# Values estimated by a neural network for materials that may not exist (not calculations)

AgYb2SiTe4 (I-42m) | ML-r²SCAN+rVV10 | predicted E_gap: 0.00 eV
amorphous SiO2/HfO2 with an oxide layer of 75% Zr and 25% Sr | ML-r²SCAN (remark: a learned potential made the glass; this method failed a lab check; the HfO2 is largely crystalline) | threshold voltage shift ΔVth: -0.417 V
Ca3In2Sb4 (C2/c) | ML-r²SCAN+rVV10 | formation energy: -0.79 eV/atom
RbCrSe2 (Fd-3m) | ML-r²SCAN+rVV10 | predicted E_gap: 0.81 eV
Ag7MnF12 (R-3) | ML-r²SCAN | incompressibility: 54 GPa
Mg6Mn3FeN8 (P-1) | ML-r²SCAN | directionally averaged lattice thermal conductivity κl at 300 K for a monoisotopic composition (Peierls–Boltzmann equation, r2SCAN): 9.6 W/mK
a-Zr0.7Si0.3O2 gate dielectric on Ge | ML-r²SCAN with hybrid band edges (remark: a learned potential made the glass; this method failed a lab check) | conduction band offset ΔEc (positive if lower in Ge): 2.62 eV
P21/m TaS3(10-1) on P-3m1 SrMg2N2(10-11) | ML-r²SCAN+rVV10 (remark: this method failed a lab check) | work of separation: 0.62 J/m2